{"compound": "orthorhombic Sn9Te6S16O8", "space_group": "Pbca, No. 61", "method": "ML-DFT (r2SCAN)", "electronic permittivity": 7.20}
{"compound": "CoPdC4N6", "space_group": "P-4m2", "system": "(114) surface", "method": "ML-DFT (r2SCAN)", "surface energy [J/m2]": 0.31}
{"compound": "tetragonal SrZnPF", "space_group": "P4/nmm, No. 129", "system": "Li at an interstitial site, in the growth that favours it most", "method": "ML-r²SCAN with HSE06 band edges", "remark": "further charges may be stable", "formation energy with Fermi level in mid gap [eV]": 0.89}
{"compound": "Ba6Ni25S27", "space_group": "Pm-3m", "method": "ML-DFT (r2SCAN)", "formation energy [eV/atom]": -0.82}
{"compound": "Mg3Ni2Mn3O8", "space_group": "C222", "system": "neutral Mn vacancy, Mn-rich", "method": "ML-DFT (r2SCAN)", "formation energy [eV]": 2.04}
{"compound": "monolayer InSe on HfTe2", "method": "ML-r²SCAN+rVV10", "unrelaxed work of separation [J/m²]": 0.26}
{"compound": "AgN6Ge6", "space_group": "P6/mmm", "system": "(11-22) surface", "method": "ML-DFT (r2SCAN)", "surface energy [J/m2]": 0.94}
{"compound": "I-4 ZnAl2Te4(100) on I-4 Cu2ZnSnS4(001), fit 2", "method": "ML-r²SCAN+rVV10", "remark": "this method failed a lab check", "work of separation [J/m²]": 0.43}
{"compound": "(110) tetragonal Hf2Pt2InSb surface", "space_group": "I-42d, No. 122", "method": "ML-DFT (r2SCAN)", "surface energy [J/m2]": 1.85}
{"compound": "Si2Y2O7/single-layer WS2 interface", "method": "ML-r²SCAN with hybrid band edges, after melting in r²SCAN", "remark": "this method failed a lab check", "electron barrier [eV]": 2.57}
{"compound": "YSc2In3Te15Pt6", "space_group": "P3m1", "system": "(10-11) surface", "method": "ML-DFT (r2SCAN)", "surface energy [J/m2]": 0.43}
{"compound": "orthorhombic Fr3AsO4", "space_group": "Pnma, No. 62", "method": "ML-DFT (r2SCAN)", "static dielectric constant": 9.6}
{"compound": "trigonal Ba5Ta4O15", "space_group": "P-3m1, No. 164", "system": "N replacing O", "method": "ML-r²SCAN with HSE06 band edges", "remark": "further charges may be stable", "transition level above valence band (0/-1) [eV]": 1.57}
{"compound": "(101) tetragonal Mg3Se2O surface", "space_group": "I4/m, No. 87", "method": "ML-r²SCAN+rVV10", "surface energy [J/m2]": 0.71}
{"compound": "CeMgTeO6", "space_group": "P42nm", "system": "(110) surface", "method": "ML-r²SCAN+U", "ionization energy [eV]": 7.33}
{"compound": "BaCu2As4", "space_group": "P21/m", "system": "Ba and Cu on each other's sites, charge: 0", "method": "ML-DFT (r2SCAN)", "energy to exchange two nearby atoms [eV]": 3.61}
{"compound": "a-Fe64H36 (density 2.044 g/cm³)", "method": "ML-r²SCAN+rVV10", "remark": "a learned potential made the glass", "Young's modulus [GPa]": 155}
{"compound": "tetragonal Cd3CoFe8O16", "space_group": "P-4m2, No. 115", "method": "ML-r²SCAN+U", "mean electron effective mass [m_e]": 2.28}
{"compound": "monoclinic Mg2BeO3", "space_group": "C2/c, No. 15", "method": "ML-DFT (r2SCAN)", "estimated band gap [eV]": 5.59}
{"compound": "Ti2N2BrCl", "space_group": "Pmm2", "method": "ML-r²SCAN+rVV10", "mean electron effective mass [m_e]": 0.56}
{"compound": "amorphous Si49B47Co4 oxide", "method": "ML-r²SCAN+rVV10", "remark": "a learned potential made the glass", "Young's modulus [GPa]": 41.3}
{"compound": "triclinic Li3CrO4·8H2O", "space_group": "P1, No. 1", "method": "ML-r²SCAN+rVV10", "shear modulus [GPa]": 13.0}
{"compound": "Ta(110) deposited on LiTaO3(10−10)", "method": "ML-r²SCAN+rVV10 with HSE06 band edges", "electron barrier [eV]": 0.84}
{"compound": "K(110) deposited on tetragonal zirconia-structured HfO2(001)", "method": "ML-r²SCAN+rVV10 with HSE06 band edges", "electron barrier [eV]": 0.85}
{"compound": "tetragonal CaY2GaN", "space_group": "P4/mmm, No. 123", "method": "ML-DFT (r2SCAN)", "plasma frequency [eV]": 0.98}
{"compound": "junction between Hg0.125Zn0.875Se0.625Te0.375 and In0.625Al0.3125Ga0.0625As on a (001) In0.375Al0.625As substrate", "method": "ML-HSE06 with spin–orbit coupling", "remark": "this method failed a lab check", "electron barrier from the first layer into the second [eV]": -0.26}
{"compound": "hexagonal Th6MnTl2", "space_group": "P-62m, No. 189", "method": "ML-DFT (r2SCAN)", "estimated band gap [eV]": 0.00}
{"compound": "orthorhombic Zn2MoO5", "space_group": "Immm, No. 71", "method": "ML-DFT (r2SCAN)", "formation energy [eV/atom]": -1.74}
{"compound": "junction between β-Al1.5Ga0.5O3 and β-Al1.25In0.25Ga0.5O3 on a (−201) β-AlIn0.25Ga0.75O3 substrate", "method": "an ML model of a dielectric-dependent hybrid with spin–orbit coupling", "remark": "this method failed a lab check", "hole barrier from the first layer into the second [eV]": -0.28}
{"compound": "triclinic Cu2WO4", "space_group": "P-1, No. 2", "system": "Fe replacing Cu, in the growth that favours it most", "method": "ML-r²SCAN with HSE06 band edges", "remark": "further charges may be stable", "formation energy with Fermi level in mid gap [eV]": 1.60}
{"compound": "(001) monoclinic NpIBr6 surface", "space_group": "C2/m, No. 12", "method": "ML-r²SCAN+D4", "ionization energy [eV]": 6.88}
{"compound": "amorphous Ni58La33B9 alloy", "method": "ML-DFT (r2SCAN)", "remark": "a learned potential made the glass; the modulus is about 15% above a fully relaxed glass's", "Young's modulus [GPa]": 51.6}